Machine-learning estimates, not calculations

Compound  Space group  Case  Method  Result
4H-SiC  P63mc  B in place of one Si atom paired with substitutional Be on the C sublattice  ML-estimated HSE06  binding energy, neutral complex from neutral partners 2.02 eV
Hf0.5Zr0.5O2 in hafnia's polar orthorhombic form, with Hf and Zr in alternate (001) planes  -  Re substituting for Zr beside N replacing an O atom  ML-estimated HSE06  binding energy (positive if they attract) (N_O(-1) + Re_Zr(-2) → N_O–Re_Zr(-3)) -0.15 eV
wurtzite AlN  -  As_N-Fe_Al complex  surrogate HSE06  binding energy (positive if they attract) (Fermi level at the conduction band's bottom) 0.52 eV
α-quartz SiO2  -  Ge occupying one Si site as a nearest neighbour of K at a site normally held by Si  surrogate HSE06  charge-conserving binding energy for Ge_Si(0) + K_Si(+1) → Ge_Si–K_Si(+1) 0.45 eV
Cu2O  Pn-3m  first-neighbour pair formed by the P_Cu substitutional defect and substitutional Sn on the Cu site  ML-HSE06  binding energy (positive if they attract) (Fermi level at the conduction band's bottom) 0.46 eV
monoclinic HfO2  -  interstitial Cu next to interstitial F  ML-predicted HSE06  pair binding energy at total charge +1 0.86 eV
C  Fd-3m  P occupying one C site directly beside the Mn interstitial  estimated HSE06  binding energy of the neutral pair 2.43 eV
rutile GeO2  -  Se occupying one O site next to Ti on the Ge sublattice  ML-predicted HSE06  binding energy associated with Se_O(+4) + Ti_Ge(0) + h⁺ → Se_O–Ti_Ge(+5) 0.52 eV
wurtzite GaN  P63mc  Be_i interstitial beside a W atom occupying a Ga site  ML-HSE06  association energy for W_Ga(+3) + Be_i(+2) → W_Ga–Be_i(+5) -2.45 eV
β-Ga2O3  -  Te at an O site beside Ge in place of one Ga atom  ML-predicted HSE06  complex binding energy, Ge_Ga(+1) + Te_O(+4) → Ge_Ga–Te_O(+5) -1.43 eV
monoclinic ZrO2  -  complex of substitutional Ba on the Zr sublattice and Sr at a Zr site  ML-predicted HSE06  binding energy evaluated at the conduction band's bottom -0.33 eV
zincite (ZnO)  -  S at a site normally held by O immediately neighbouring the Ni interstitial  ML-predicted HSE06  binding energy evaluated at mid-gap 0.15 eV
silicon  -  Pd on Si's site next to interstitial Cr  ML-estimated HSE06  binding energy for all-neutral constituents 1.64 eV
theta-Al2O3  -  1NN complex of C on the Al sublattice with an extra Cu atom between lattice sites  ML-estimated HSE06  binding energy (positive if they attract) (C_Al(+1) + Cu_i(+1) → C_Al–Cu_i(+2)) 0.69 eV
cubic Y2O3  Ia-3  one Mo atom in place of a host Y atom and Al occupying one Y site on neighbouring sites  ML-HSE06  energy gain upon Al_Y(0) + Mo_Y(+3) → Al_Y–Mo_Y(+3) 0.69 eV
ZrSiO4  I41/amd  As_Zr substitution paired with a zinc atom occupying a zirconium site  surrogate HSE06  fixed-charge binding energy for As_Zr(-3) + Zn_Zr(-2) → As_Zr–Zn_Zr(-5) -1.39 eV
h-BN  P63/mmc  one Se atom in place of a host N atom in the first coordination shell of C substituting for B  ML-HSE06  stabilization energy of the pair in C_B(+1) + Se_N(+1) → C_B–Se_N(+2) -1.15 eV
β-Si3N4  P63/m  S on N's site next to Si on N's site  ML-predicted HSE06  energy gain upon S_N(+1) + Si_N(-1) → S_N–Si_N(0) 0.87 eV
2H-WS2  -  gallium at a sulfur site next to an extra, interstitial nickel atom  ML-HSE06  binding energy (positive if they attract) (between neutral defects) 0.94 eV
2H-MoS2  -  Fe at a site normally held by Mo and In occupying one Mo site side by side  ML-HSE06  complex binding energy for total charge -2 -0.08 eV
anatase TiO2  -  Mg_Ti substitution beside a Br_O substitution  ML-HSE06  binding energy (positive if they attract) (Br_O(+3) + Mg_Ti(0) → Br_O–Mg_Ti(+3)) 0.98 eV
α-SnO  P4/nmm  Mo on Sn's site next to interstitial Cu  surrogate HSE06  binding energy (Fermi level at the conduction band's bottom) 0.23 eV
zinc-blende GaP  F-43m  F-on-P substitution adjacent to a single Te atom replacing P  ML-HSE06  binding energy when E_F lies at the conduction band's bottom 1.35 eV
2H-WSe2  -  niobium on the tungsten site paired with niobium replacing a tungsten atom  ML-estimated HSE06  binding energy associated with Nb_W(-1) + Nb_W(-1) → Nb_W–Nb_W(-2) -0.55 eV